Surrogate-model predictions for possibly hypothetical materials (not simulated directly).

With ML-r2SCAN+rVV10, we obtain for a-SiAlZrOxNy (Si:Al:Zr = 49:33:18, O:N = 50:50) (remark: a learned potential made the glass) a mass density of 3.50 g/cm³.

With ML-r2SCAN+rVV10, we obtain for a-Hf0.81Al0.11Pb0.08O1.865 (remark: a learned potential made the glass) a mass density of 8.88 g/cm³.

With ML-r2SCAN+rVV10, we obtain for amorphous Zn69Sn26Ag5 oxide (remark: a learned potential made the glass) a mass density of 6.10 g/cm³.

Calculations on amorphous Zn67Al33 oxynitride with 46% N with ML-r2SCAN+rVV10 (remark: a learned potential made the glass) yield a mass density of 4.53 g/cm³.

Calculations on a-In0.4Sn0.31Ga0.23Al0.06O1.655 with ML-r2SCAN+rVV10 (remark: a learned potential made the glass) yield a mass density of 6.30 g/cm³.

Calculations on a-Si0.51Ca0.34Al0.15O1.585 with ML-r2SCAN+rVV10 (remark: a learned potential made the glass) yield a mass density of 2.71 g/cm³.

Calculations on amorphous Ta51Nb49 with ML-DFT (r2SCAN) (remark: a learned potential made the glass) yield a mass density of 12.14 g/cm³.

With ML-r2SCAN+rVV10, we obtain for a-Ge0.3Si0.25Te0.45 (remark: a learned potential made the glass) a mass density of 4.76 g/cm³.

With ML-r2SCAN+rVV10, we obtain for a-Zn0.77Sn0.14Ge0.09O1.23 (remark: a learned potential made the glass) a mass density of 5.69 g/cm³.

With ML-r2SCAN+rVV10, we obtain for a-Hf0.47Ti0.45Pb0.08O1.92 (remark: a learned potential made the glass) a mass density of 7.06 g/cm³.

Calculations on amorphous Ge78Al15Si7 oxide with ML-r2SCAN+rVV10 (remark: a learned potential made the glass) yield a mass density of 3.48 g/cm³.

With ML-r2SCAN+rVV10, we obtain for a-Pb0.13Te0.43Se0.44 (remark: a learned potential made the glass) a mass density of 5.64 g/cm³.

With ML-DFT (r2SCAN), we obtain for amorphous Si82W10B8 (remark: a learned potential made the glass) a mass density of 4.90 g/cm³.

Calculations on amorphous Sr25S39Se36 with ML-r2SCAN+rVV10 (remark: a learned potential made the glass) yield a mass density of 3.93 g/cm³.

With ML-r2SCAN+rVV10, we obtain for a-HfAlLaOxNy (Hf:Al:La = 51:31:18, O:N = 89:11) (remark: a learned potential made the glass) a mass density of 7.29 g/cm³.

With ML-r2SCAN+rVV10, we obtain for a-Ti0.58Ta0.22Ge0.14Nb0.06O2.14 (remark: a learned potential made the glass) a mass density of 5.00 g/cm³.